# Surrogate-model predictions for materials that may not exist

When CuNi<sub>6</sub>Au (Cm) is calculated with ML-r2SCAN meta-GGA, the net magnetic moment μ is 0.490 μ_B/atom.
When Y<sub>3</sub>Ca<sub>2</sub>Mg<sub>4</sub> (P-3m1) is calculated with ML-r2SCAN meta-GGA, the θ<sub>D</sub> is 283 K.
We ran ML-r²SCAN+rVV10 and r²SCAN on Sr<sub>3</sub>CaMg<sub>4</sub>Mo<sub>24</sub>S<sub>32</sub> (P2<sub>1</sub>/c) and found that its electron polaron effective mass is 2.13 m_0.
When Mg<sub>2</sub>Ge(110) [Fm-3m] grown on ZrS<sub>3</sub>(001) [P2<sub>1</sub>/m] is calculated with ML-r²SCAN+rVV10, the dipole-induced potential shift at the interface is -1.05 eV.
When Ga(010) on a CaTiO<sub>3</sub>(100) substrate is calculated with ML-r²SCAN+rVV10 (remark: this method failed a lab check), the equilibrium wetting angle θ<sub>eq</sub> is 109 deg.
We ran ML-r2SCAN meta-GGA on Mg<sub>3</sub>Al<sub>4</sub>SnIr<sub>15</sub>Pt<sub>5</sub> (C2) and found that its density is 16.7 g/cm³.
We ran ML-r2SCAN meta-GGA on SbOF<sub>3</sub> (P4<sub>1</sub>) and found that its estimated minimum vertical gap between the valence and conduction bands is 3.19 eV.
When K2BaMg2Te4 (P2221) is calculated with ML-r2SCAN meta-GGA, the r2SCAN gap without SOC is 2.50 eV.
When hafnium zirconate (P-1) (at 300 K) is calculated with ML-r2SCAN meta-GGA, the coherence contribution to lattice thermal conductivity in percent is 4.6.
We ran ML-r²SCAN shifted to the HSE06 gap+SOC on CaY<sub>2</sub>SnO<sub>6</sub> (R3) and found that its direct contribution to the absorption coefficient at 589 nm is 0.0 per μm.
We ran ML-r2SCAN meta-GGA on Y2Al3Si (R-3m) and found that its transverse contraction ratio is 0.187.
When KAg<sub>3</sub>S<sub>2</sub> (Fd-3m) is calculated with ML-r2SCAN meta-GGA, the estimated bandgap volume deformation potential α<sub>V</sub> is -0.99 eV.
When La4VO3 (P2/c) is calculated with ML-r2SCAN meta-GGA, the 33 component of the elastic stiffness tensor in Voigt notation is 138 GPa.
We ran ML-r2SCAN meta-GGA on SrAuSbO<sub>4</sub> (P2/c) and found that its E<sub>coh</sub> (SOC) is 4.45 eV atom⁻¹.
We ran ML-r²SCAN, against HSE06's band edges on Sn<sub>Sc</sub> in YSc<sub>3</sub>O<sub>6</sub> (Ia-3) and found that its energy separation between the deepest defect level and the nearest band edge is 1.27 eV.
When SrYZrNbO7 (P1) is calculated with ML-r2SCAN meta-GGA, the estimated V(∂E<sub>g</sub>^dir/∂V) is -1.47 eV.